{"compound": "V(110)/KBr(001) (rock salt structure)", "method": "ML-r2SCAN+rVV10 with HSE06 band edges", "Ec − EF at the interface [eV]": 1.10}
{"compound": "Co(0001) on HfO2(−111) (baddeleyite structure)", "method": "ML-r2SCAN+rVV10 with HSE06 band edges", "Ec − EF at the interface [eV]": 2.09}
{"compound": "Cr(110)/SrSnO3(001) (orthorhombic perovskite structure)", "method": "ML-r2SCAN+rVV10 with HSE06 band edges", "Ec − EF at the interface [eV]": -0.25}
{"compound": "Cu(111)/CaCO3(10−14) (calcite structure)", "method": "ML-r2SCAN+rVV10 with HSE06 band edges", "Ec − EF at the interface [eV]": 3.73}
{"compound": "CoAl(110)/NaCl(001) (rock salt structure)", "method": "ML-r2SCAN+rVV10 with HSE06 band edges", "Ec − EF at the interface [eV]": 3.12}
{"compound": "Fe(110)/BaF2(110) (fluorite structure)", "method": "ML-r2SCAN+rVV10 with HSE06 band edges", "Ec − EF at the interface [eV]": 2.97}
{"compound": "W(110)/Al-terminated LiAlO2(101) (γ-LiAlO2 structure)", "method": "ML-r2SCAN+rVV10 with HSE06 band edges", "Ec − EF at the interface [eV]": 2.88}
{"compound": "V(110)/YPO4(100) (zircon structure)", "method": "ML-r2SCAN+rVV10 with HSE06 band edges", "Ec − EF at the interface [eV]": 3.11}
{"compound": "Ag(001) on AlN(11−20) (wurtzite structure)", "method": "ML-r2SCAN+rVV10 with HSE06 band edges", "Ec − EF at the interface [eV]": 2.97}
{"compound": "Pd(001) on Ca-ended CaTiO3(010) (orthorhombic perovskite structure)", "method": "ML-r2SCAN+rVV10 with HSE06 band edges", "Ec − EF at the interface [eV]": 1.63}
{"compound": "Mo(110)/Ca-terminated CaSnO3(010) (orthorhombic perovskite structure)", "method": "ML-r2SCAN+rVV10 with HSE06 band edges", "Ec − EF at the interface [eV]": 0.07}
{"compound": "Ag(001)/Na2O(111) (antifluorite structure)", "method": "ML-r2SCAN+rVV10 with HSE06 band edges", "Ec − EF at the interface [eV]": 2.37}
{"compound": "Sr(111)/ZrSiO4(101) (zircon structure)", "method": "ML-r2SCAN+rVV10 with HSE06 band edges", "Ec − EF at the interface [eV]": 1.52}
{"compound": "Cd(0001)/MgF2(100) (rutile structure)", "method": "ML-r2SCAN+rVV10 with HSE06 band edges", "Ec − EF at the interface [eV]": 1.87}
{"compound": "Ga(010)/Sr-terminated SrZrO3(101) (orthorhombic perovskite structure)", "method": "ML-r2SCAN+rVV10 with HSE06 band edges", "Ec − EF at the interface [eV]": 1.42}
{"compound": "Mo(110)/KCl(110) (rock salt structure)", "method": "ML-r2SCAN+rVV10 with HSE06 band edges", "Ec − EF at the interface [eV]": 1.83}
{"compound": "Ni(111)/Si-terminated La2SiO5(010) (X1 oxyorthosilicate structure)", "method": "ML-r2SCAN+rVV10 with HSE06 band edges", "Ec − EF at the interface [eV]": 2.36}
{"compound": "W(110) on MgTiO3(10−14) (ilmenite structure)", "method": "ML-r2SCAN+rVV10 with HSE06 band edges", "Ec − EF at the interface [eV]": 0.95}
{"compound": "V(110)/SiO2(001) (α-cristobalite structure)", "method": "ML-r2SCAN+rVV10 with HSE06 band edges", "Ec − EF at the interface [eV]": 2.88}
{"compound": "La(111)/Si2N2O(010) (sinoite structure)", "method": "ML-r2SCAN+rVV10 with HSE06 band edges", "Ec − EF at the interface [eV]": 3.45}
{"compound": "Zn(0001)/MgF2(100) (rutile structure)", "method": "ML-r2SCAN+rVV10 with HSE06 band edges", "Ec − EF at the interface [eV]": 2.16}
{"compound": "Co(0001)/BaF2(111) (fluorite structure)", "method": "ML-r2SCAN+rVV10 with HSE06 band edges", "Ec − EF at the interface [eV]": 3.29}
{"compound": "Bi(0001)/LaOCl(001) (matlockite structure)", "method": "ML-r2SCAN+rVV10 with HSE06 band edges", "Ec − EF at the interface [eV]": 1.81}
{"compound": "In(101)/LaPO4(001) (monazite structure)", "method": "ML-r2SCAN+rVV10 with HSE06 band edges", "Ec − EF at the interface [eV]": 2.82}